Estimates, from a fitted model

Table. ML-estimated band gap [eV].
KPr0.9Ce0.1SiS4: 3.03
SrSbO2Br: 3.44
strontium cadmium selenide (Sr0.05Cd0.95Se): 1.87
lanthanum vanadium bismuth oxide (LaV2BiO8): 2.62
strontium nickel ruthenium oxide (Sr3NiRuO6): 0.80
O6Pt2W: 1.31
CsPbI1.83Br1.17: 2.07
K2AgBiF2.8I3.2: 2.20